Values estimated by a neural network for real and hypothetical materials.

an ML model of a dielectric-dependent hybrid with spin–orbit coupling predicts that the junction between β-(Al₀.₇₅In₀.₂₅)₂O₃ and β-AlGaO₃, pseudomorphic on β-Al₀.₇₅In₀.₅Ga₀.₇₅O₃(2̄01) (remark: this method failed a lab check) has a valence band offset ΔEv (positive if lower in β-AlGaO₃) of 0.01 eV.
an ML model of a dielectric-dependent hybrid with spin–orbit coupling predicts that the junction between PbSn₀.₅Ti₀.₅O₃ and CaZrO₃, pseudomorphic on SrSnO₃(001) (remark: this method failed a lab check) has a valence band offset ΔEv (positive if lower in CaZrO₃) of 1.17 eV.
an ML model of a dielectric-dependent hybrid with spin–orbit coupling gives the junction between PbHf₀.₇₅Ti₀.₂₅O₃ and PbSnO₃, pseudomorphic on PbSnO₃(001) (remark: this method failed a lab check) a valence band offset ΔEv (positive if lower in PbSnO₃) of 0.28 eV.
an ML model of a dielectric-dependent hybrid with spin–orbit coupling predicts that the junction between SrZrO₃ and BaHf₀.₇₅Sn₀.₂₅O₃, pseudomorphic on La₀.₅Bi₀.₅ScO₃(001) (remark: this method failed a lab check) has a valence band offset ΔEv (positive if lower in BaHf₀.₇₅Sn₀.₂₅O₃) of 0.02 eV.
an ML model of a dielectric-dependent hybrid with spin–orbit coupling gives NaTa0.25Sb0.75O3/Ba0.5Pb0.5TiO3 on AgNbO3(001) (remark: this method failed a lab check) a valence band offset ΔEv (positive if lower in Ba₀.₅Pb₀.₅TiO₃) of -1.66 eV.
an ML model of a dielectric-dependent hybrid with spin–orbit coupling gives Sr0.5Pb0.5HfO3/KNbO3 on PbZr0.25Ti0.75O3(001) (remark: this method failed a lab check) a valence band offset ΔEv (positive if lower in KNbO₃) of 0.89 eV.
an ML model of a dielectric-dependent hybrid with spin–orbit coupling gives the junction between PbTiO₃ and Ba₀.₅Ca₀.₅HfO₃, pseudomorphic on K₀.₅Ag₀.₅Ta₀.₇₅Sb₀.₂₅O₃(001) (remark: this method failed a lab check) a valence band offset ΔEv (positive if lower in Ba₀.₅Ca₀.₅HfO₃) of 1.49 eV.
an ML model of a dielectric-dependent hybrid with spin–orbit coupling predicts that the junction between β-(Al₀.₆₂₅Ga₀.₃₇₅)₂O₃ and β-Al₀.₇₅In₀.₅Ga₀.₇₅O₃, pseudomorphic on β-Ga₂O₃(010) (remark: this method failed a lab check) has a valence band offset ΔEv (positive if lower in β-Al₀.₇₅In₀.₅Ga₀.₇₅O₃) of -0.10 eV.